Formula & Symmetry & Method & Remark & Highest optical phonon frequency at Γ [cm-1] \\
\hline
C2H10Cr2N2O7 & C2/c, no. 15 & ML-r2SCAN+U & without LO-TO splitting & 3438 \\